| Compound | Space group | Case | Theory | Remark | Result |
|---|---|---|---|---|---|
| SrCrMn2O6 | P4/mmm | Sr and Cr on each other's sites, charge: 0 | ML-r2SCAN+U | - | formation energy of a pair of neighbouring anti-site defects 4.75 eV |
| Cmc2_1 Si2N2O(110) on top of R-3m RbTmS2(0001), lattice match 2 | - | - | ML-r2SCAN+rVV10 with HSE06 band edges | 4f levels left out | band offset VBM(film) − VBM(substrate) -4.07 eV |
| Si18H14BrNO2 | No. 2 | - | ML-r2SCAN+rVV10 | - | m_h 2.85 m_e |
| Ge2MoS4 | No. 121 | - | an ML model of an optimally tuned hybrid with spin-orbit coupling | - | predicted band gap 1.33 eV |
| Ag(111) on CaWO4(001) (scheelite structure) | - | - | ML-r2SCAN+rVV10 with HSE06 band edges | - | φ_Bn 1.13 eV |
| In0.3125Al0.4375Ga0.25N/GaN, (10−10) orientation, at the in-plane lattice constant of Al0.625Ga0.375N | - | - | ML-HSE06 + SOC | this method failed a lab check | band offset CBM(second layer) − CBM(first layer) 0.46 eV |
| AuRhF6 | No. 148 | calculated at 300 K | ML-DFT (r2SCAN) | - | phonon thermal conductivity of the isotopically pure crystal 6.1 W/(m K) |
| β-AlGaO3/β-Ga1.75In0.25O3, (010) orientation, at the in-plane lattice constant of β-Al0.75In0.25GaO3 | - | - | an ML model of a dielectric-dependent hybrid + SOC | this method failed a lab check | band offset VBM(first layer) − VBM(second layer) 0.02 eV |
| CdSiAs2 | I-42d | Cd and Si on each other's sites, charge: 0 | ML-DFT (r2SCAN) | - | formation energy of a pair of neighbouring anti-site defects 1.80 eV |
| Be31CrO32 | Cm | - | ML-DFT (r2SCAN) | - | electron effective mass m* 17.6 m_e |
| NaPO2F2 | No. 15 | - | ML-r2SCAN+rVV10 | - | electron effective mass m* 0.59 m_e |
| ZrSe2 monolayer/TaSe2 interface | - | - | ML-r2SCAN+rVV10 with HSE06 band edges | this method failed a lab check | φ_Bn 0.64 eV |